{"formula": "Sc₃RhO₆", "sg": "R3̄", "case": "point defect Na(Rh)", "xc": "an ML model of the study of a defect (r2SCAN, against HSE06's band edges, with one trapped carrier's self-interaction removed)", "remark": "further charges may be stable", "defect's formation energy in mid-gap, under the growth that favours it [eV]": 0.11}
{"formula": "antimony phosphate", "sg": "P2₁/m", "case": "point defect N(O), in the growth that favours it most", "xc": "ML-r2SCAN+rVV10 with HSE06 band edges", "remark": "further charges may be stable", "formation energy with Fermi level in mid gap [eV]": 1.27}
{"formula": "spinel zinc thioaluminate", "case": "point defect Li(Zn), in the growth that favours it most", "xc": "ML-r2SCAN with HSE06 band edges", "remark": "further charges may be stable", "formation energy with Fermi level in mid gap [eV]": -0.04}
{"formula": "Li₂Mo₃S₄", "sg": "P1", "case": "point defect V(Li), in the growth that favours it most", "xc": "ML-r2SCAN with HSE06 band edges", "remark": "further charges may be stable", "formation energy with Fermi level in mid gap [eV]": -0.16}
{"formula": "ScInF4", "sg": "C2/c", "case": "interstitial Ga, in the growth that favours it most", "xc": "ML-r2SCAN with HSE06 band edges", "remark": "further charges may be stable", "formation energy with Fermi level in mid gap [eV]": 1.85}
{"formula": "Ba4Hf3O10", "sg": "I4/mmm", "case": "K on Ba's site, in the growth that favours it most", "xc": "ML-r2SCAN with HSE06 band edges", "remark": "further charges may be stable", "formation energy with Fermi level in mid gap [eV]": -0.80}
{"formula": "Ca₃CrO₆", "sg": "R3̄", "case": "point defect Crᵢ, in the growth that favours it most", "xc": "ML-r2SCAN with HSE06 band edges", "remark": "further charges may be stable", "formation energy with Fermi level in mid gap [eV]": -0.23}
{"formula": "alumina", "sg": "Pbcn", "case": "point defect Sc(Al), in the growth that favours it most", "xc": "ML-r2SCAN with HSE06 band edges", "remark": "further charges may be stable", "formation energy with Fermi level in mid gap [eV]": 1.38}
{"formula": "Gd₂W₂O₉", "sg": "P2₁/c", "case": "point defect Ag(Gd), in the growth that favours it most", "xc": "ML-r2SCAN with HSE06 band edges", "remark": "further charges may be stable", "formation energy with Fermi level in mid gap [eV]": 1.66}
{"formula": "Ba₄CaO₅", "sg": "I4/m", "case": "point defect Ca(Ba), in the growth that favours it most", "xc": "ML-r2SCAN with HSE06 band edges", "remark": "further charges may be stable", "formation energy with Fermi level in mid gap [eV]": 0.09}
{"formula": "Sr₃Ga₂N₄", "sg": "C2/c", "case": "point defect Sr(Ga), in the growth that favours it most", "xc": "ML-r2SCAN with HSE06 band edges", "remark": "further charges may be stable", "formation energy with Fermi level in mid gap [eV]": 2.72}
{"formula": "TiS3", "sg": "P21/m", "case": "F on S's site, in the growth that favours it most", "xc": "ML-r2SCAN+rVV10 with HSE06 band edges", "remark": "further charges may be stable", "formation energy with Fermi level in mid gap [eV]": 0.92}
{"formula": "Sr₆YGa(BO₃)₆", "sg": "R3̄", "case": "point defect Cr(Ga), in the growth that favours it most", "xc": "ML-r2SCAN with HSE06 band edges", "remark": "further charges may be stable", "formation energy with Fermi level in mid gap [eV]": -0.22}
{"formula": "CdInSbS", "sg": "R3m", "case": "point defect Cd(In), in the growth that favours it most", "xc": "ML-r2SCAN+rVV10 with HSE06 band edges", "remark": "further charges may be stable", "formation energy with Fermi level in mid gap [eV]": 0.49}
{"formula": "Ca₆Sn₂O", "sg": "Fm3̄m", "case": "point defect Cuᵢ", "xc": "an ML model of the study of a defect (r2SCAN, against HSE06's band edges)", "remark": "further charges may be stable", "defect's formation energy in mid-gap, under the growth that favours it [eV]": 1.67}
{"formula": "arsenic telluride", "sg": "C2/m", "case": "point defect Sb(Te), in the growth that favours it most", "xc": "ML-r2SCAN+rVV10 with HSE06 band edges", "remark": "further charges may be stable", "formation energy with Fermi level in mid gap [eV]": 0.59}
{"formula": "BaSr₃Hf₄P₈O₃₂", "sg": "F4̄3m", "case": "point defect V(Ba), in the growth that favours it most", "xc": "ML-r2SCAN with HSE06 band edges", "remark": "further charges may be stable", "formation energy with Fermi level in mid gap [eV]": -0.58}
{"formula": "zirconium nickel tin", "sg": "F4̄3m", "case": "point defect Ga(Sn), in the growth that favours it most", "xc": "ML-r2SCAN with HSE06 band edges", "remark": "further charges may be stable", "formation energy with Fermi level in mid gap [eV]": 0.46}
{"formula": "PbZrO3", "sg": "Pbam", "case": "Bi on Pb's site, in the growth that favours it most", "xc": "ML-r2SCAN with HSE06 band edges", "remark": "further charges may be stable", "formation energy with Fermi level in mid gap [eV]": -0.06}
{"formula": "KLi₂PS₄", "sg": "I4̄2m", "case": "point defect V(P), in the growth that favours it most", "xc": "ML-r2SCAN with HSE06 band edges", "remark": "further charges may be stable", "formation energy with Fermi level in mid gap [eV]": 2.24}
{"formula": "BaNa6Si9P11", "sg": "C2/m", "case": "P vacancy, in the growth that favours it most", "xc": "ML-r2SCAN with HSE06 band edges", "remark": "further charges may be stable", "formation energy with Fermi level in mid gap [eV]": 1.55}
{"formula": "Na₃BiPu₂S₆", "sg": "C2/m", "case": "point defect V(Bi), in the growth that favours it most", "xc": "ML-r2SCAN with HSE06 band edges", "remark": "further charges may be stable", "formation energy with Fermi level in mid gap [eV]": 0.67}
{"formula": "fresnoite (Ba₂TiSi₂O₈)", "case": "point defect Hᵢ, in the growth that favours it most", "xc": "ML-r2SCAN with HSE06 band edges", "remark": "further charges may be stable", "formation energy with Fermi level in mid gap [eV]": 0.51}
{"formula": "Rb₂TiTe₅", "sg": "I4/mcm", "case": "point defect F(Te)", "xc": "an ML model of the study of a defect (r2SCAN+rVV10, against HSE06's band edges, with one trapped carrier's self-interaction removed)", "remark": "further charges may be stable", "defect's formation energy in mid-gap, under the growth that favours it [eV]": 1.32}